ScB₂ on top of SiGe(001); ML-r2SCAN with HSE06 band edges (remark: this method failed a lab check); n-SBH: 0.48 eV
ordered Hf₀.₁₂₅Zr₀.₈₇₅P [P3̄m1, No. 164]; ML-DFT (r2SCAN); shear modulus of elasticity: 85 GPa
HfRh₃ on top of AlGaN₂(101̄0); ML-DFT (r2SCAN); specific interface energy γ_i: 1.56 J/m²
ordered SbTe₀.₅S₂.₅ [Cmcm, No. 63], (100) slab; ML-r2SCAN+rVV10; surface formation energy: 0.16 J/m²
wurtzite-stannite Cu₂HgSiS₄, (010) slab, from the bulk band edges; ML-hybrid DFT (HSE06); VBM depth below vacuum: 5.77 eV
La3Pd5 [Cmcm]; ML-DFT (r2SCAN); ρ(300 K): 59 micro-ohm cm
amorphous Hf67Nb13Ge12Fe8 oxide; ML-r2SCAN+rVV10 (remark: a learned potential made the glass); formation energy: -3.26 eV/atom
Ba₆Au₃Sb [Amm2, No. 38]; ML-DFT (r2SCAN); estimated VBM–CBM gap: 0.00 eV
Ca₂Zn₅NiIr₄ [I2₁2₁2₁, No. 24]; ML-DFT (r2SCAN); shear modulus of elasticity: 47.8 GPa
CS2 [Pnma]; ML-DFT (r2SCAN); electron effective mass m*: 1.25 m_0
Ta–Ge–O glass (21.7 at.% Ta, 8 at.% Ge and 70.3 at.% O); ML-r2SCAN with HSE06's shift (remark: a learned potential made the glass; this method failed a lab check); estimated Tauc gap: 4.85 eV
TiP₂O₆F₂ [P3̄, No. 147]; ML-r2SCAN+rVV10; estimated VBM–CBM gap: 3.49 eV